Formula & Functional & Remark & ΔE_f [eV per atom] \\
\hline
amorphous Si81Ti10La9 oxide & ML-r2SCAN meta-GGA & a learned potential made the glass & -3.01 \\
a-Al0.82Mg0.18O1.21N0.13 & ML-r2SCAN meta-GGA & a learned potential made the glass & -2.85 \\